# Properties predicted by machine learning for materials that may not exist

ML-r2SCAN run on amorphous Ta64Ti28Te8 (remark: a learned potential made the glass) finished: formation energy relative to the pure elements = 0.07 eV per atom